{"formula": "film of In (101) on ZrSi (210) (FeB structure)", "xc": "ML-r²SCAN+rVV10", "remark": "this method failed a lab check", "W_sep [J/m²]": 1.6}
{"formula": "film of Os (0001) on K-ended KMgF3 (001) (cubic perovskite structure)", "xc": "ML-r²SCAN+rVV10", "remark": "this method failed a lab check", "W_sep [J/m²]": 0.3}
{"formula": "film of Pb (111) on LiYF4 (112) (scheelite structure)", "xc": "ML-r²SCAN+rVV10", "remark": "this method failed a lab check", "W_sep [J/m²]": 0.3}
{"formula": "film of Ni (001) on TiSi2 (111) (C49 structure)", "xc": "ML-r²SCAN+rVV10", "remark": "this method failed a lab check", "W_sep [J/m²]": 4.3}
{"formula": "film of Pb (001) on TaN-ended Ta2N (10−11) (ε-Fe2N structure)", "xc": "ML-r²SCAN+rVV10", "remark": "this method failed a lab check", "W_sep [J/m²]": 1.3}
{"formula": "Pd(001) on VB(111) (CrB structure)", "xc": "ML-r²SCAN+rVV10", "remark": "this method failed a lab check", "W_sep [J/m²]": 4.6}
{"formula": "film of Ga (010) on Ta2C (0001) (anti-CdI2 structure)", "xc": "ML-r²SCAN+rVV10", "remark": "this method failed a lab check", "W_sep [J/m²]": 3.7}
{"formula": "film of Os (0001) on LaAlO3 (10−10) (rhombohedral perovskite structure)", "xc": "ML-r²SCAN+rVV10", "remark": "this method failed a lab check", "W_sep [J/m²]": 1.1}
{"formula": "film of Os (0001) on Si2N2O (110) (sinoite structure)", "xc": "ML-r²SCAN+rVV10", "remark": "this method failed a lab check", "W_sep [J/m²]": 2.1}
{"formula": "film of Nb (110) on LiGaO2 (010) (β-NaFeO2 structure)", "xc": "ML-r²SCAN+rVV10", "remark": "this method failed a lab check", "W_sep [J/m²]": 2.3}
{"formula": "film of Sr (111) on Co-ended CoSi (111) (FeSi structure)", "xc": "ML-r²SCAN+rVV10", "remark": "this method failed a lab check", "W_sep [J/m²]": 2.4}
{"formula": "film of Ag (001) on Pt2Si (112) (ThH2 structure)", "xc": "ML-r²SCAN+rVV10", "remark": "this method failed a lab check", "W_sep [J/m²]": 2.4}
{"formula": "film of Re (0001) on SnO2 (101) (rutile structure)", "xc": "ML-r²SCAN+rVV10", "remark": "this method failed a lab check", "W_sep [J/m²]": 2.7}
{"formula": "film of Fe (110) on SiC (10−10) (4H structure)", "xc": "ML-r²SCAN+rVV10", "remark": "this method failed a lab check", "W_sep [J/m²]": 3.7}
{"formula": "film of Cu (001) on YTaO4 (010) (M′-fergusonite structure)", "xc": "ML-r²SCAN+rVV10", "remark": "this method failed a lab check", "W_sep [J/m²]": 0.7}
{"formula": "Pt(111) on RuSi(110) (caesium chloride structure)", "xc": "ML-r²SCAN+rVV10", "remark": "this method failed a lab check", "W_sep [J/m²]": 4.2}
{"formula": "film of CuPd (110) on InTaO4 (010) (wolframite structure)", "xc": "ML-r²SCAN+rVV10", "remark": "this method failed a lab check", "W_sep [J/m²]": 1.4}
{"formula": "film of CuZn (110) on TiO2 (100) (rutile structure)", "xc": "ML-r²SCAN+rVV10", "remark": "this method failed a lab check", "W_sep [J/m²]": 0.6}
{"formula": "film of Ni (001) on Pd2Si (0001) (Fe2P structure)", "xc": "ML-r²SCAN+rVV10", "remark": "this method failed a lab check", "W_sep [J/m²]": 3.6}
{"formula": "film of CoAl (110) on TiSi-ended Ti5Si3 (10−11) (Mn5Si3 structure)", "xc": "ML-r²SCAN+rVV10", "remark": "this method failed a lab check", "W_sep [J/m²]": 3.4}
{"formula": "Ta(110) on Nb2C(0001) (anti-CdI2 structure)", "xc": "ML-r²SCAN+rVV10", "remark": "this method failed a lab check", "W_sep [J/m²]": 5.3}
{"formula": "Zn(0001) on W-ended W2B(001) (CuAl2 structure)", "xc": "ML-r²SCAN+rVV10", "remark": "this method failed a lab check", "W_sep [J/m²]": 3.3}
{"formula": "film of Ba (110) on LaGaO3 (100) (orthorhombic perovskite structure)", "xc": "ML-r²SCAN+rVV10", "remark": "this method failed a lab check", "W_sep [J/m²]": 1.5}
{"formula": "film of Cd (0001) on B-ended VB2 (0001) (aluminium diboride structure)", "xc": "ML-r²SCAN+rVV10", "remark": "this method failed a lab check", "W_sep [J/m²]": 1.7}
{"formula": "film of Ir (001) on CaF2 (110) (fluorite structure)", "xc": "ML-r²SCAN+rVV10", "remark": "this method failed a lab check", "W_sep [J/m²]": 0.7}
{"formula": "film of Nb (110) on HfN (001) (rock salt structure)", "xc": "ML-r²SCAN+rVV10", "remark": "this method failed a lab check", "W_sep [J/m²]": 3.2}
{"formula": "film of Al3Sc (111) on CeO2 (111) (fluorite structure)", "xc": "ML-r²SCAN+rVV10", "remark": "this method failed a lab check", "W_sep [J/m²]": 1.9}
{"formula": "film of Ca (001) on N-ended TaN (0001) (tungsten carbide structure)", "xc": "ML-r²SCAN+rVV10", "remark": "this method failed a lab check", "W_sep [J/m²]": 3.6}
{"formula": "film of Sr (001) on TaB (101) (CrB structure)", "xc": "ML-r²SCAN+rVV10", "remark": "this method failed a lab check", "W_sep [J/m²]": 1.8}
{"formula": "film of Ta (110) on CdF2 (110) (fluorite structure)", "xc": "ML-r²SCAN+rVV10", "remark": "this method failed a lab check", "W_sep [J/m²]": 2.4}
{"formula": "film of In (101) on NiSi (210) (MnP structure)", "xc": "ML-r²SCAN+rVV10", "remark": "this method failed a lab check", "W_sep [J/m²]": 1.8}
{"formula": "film of Sb (0001) on Pt2Si (100) (ThH2 structure)", "xc": "ML-r²SCAN+rVV10", "remark": "this method failed a lab check", "W_sep [J/m²]": 1.3}